Machine-learning estimates, not calculations

formula, method, remark, result
YB₂(10-11)/Ta₅Ge₃(110) interface, estimated r2SCAN+rVV10, -, separation work 3.69 J m⁻²
Ti₂O(0001)/TiTc(111) interface, estimated r2SCAN+rVV10, -, separation work 5.21 J m⁻²
P63/mmc Tm(0001) on R-3m MoB2(10-14), estimated r2SCAN+rVV10, -, separation work 3.81 J m⁻²
Al(110)/Sr₂TiO₄(001) interface, estimated r2SCAN+rVV10, this method failed a lab check: work of separation, separation work 1.11 J m⁻²
IrGe₄(10-11)/SnS₂(0001) interface, estimated r2SCAN+rVV10, this method failed a lab check: work of separation, separation work 0.37 J m⁻²
Fdd2 PdF4(010) on Cmc21 Si2N2O(110), estimated r2SCAN+rVV10, -, separation work 2.5 J m⁻²
NbB(111)/BiI₃(01-12) interface, estimated r2SCAN+rVV10, this method failed a lab check: work of separation, separation work 1.63 J m⁻²
Th₂N₂Te(103)/BP(110) interface, estimated r2SCAN+rVV10, -, separation work 1.31 J m⁻²
VNi₃(112)/NbPd₃(112) interface, estimated r2SCAN+rVV10, -, separation work 4.37 J m⁻²
PtAl(110)/OsSi(110) interface, estimated r2SCAN+rVV10, this method failed a lab check: work of separation, separation work 4.57 J m⁻²
RuAl₂(111)/InSb(100) interface, estimated r2SCAN+rVV10, -, separation work 1.4 J m⁻²
CoAl(110) bonded to TiN(110) (rock salt structure), estimated r2SCAN+rVV10, "this method has passed no lab check, and failed one on pairs that react", ideal work of separation (W_sep) 3.09 J m⁻²
ScRh₃(100)/RbN₃(001) interface, estimated r2SCAN+rVV10, this method failed a lab check: work of separation, separation work 1.25 J m⁻²
Ta(111)/Cr₃Si(111) interface, estimated r2SCAN+rVV10, -, separation work 5.29 J m⁻²
hexagonal Co(10-10)/VB(010) interface, estimated r2SCAN+rVV10, -, separation work 5.55 J m⁻²
Hf₅Ge₃(0001)/BaF₂(111) interface, estimated r2SCAN+rVV10, this method failed a lab check: work of separation, separation work 1.39 J m⁻²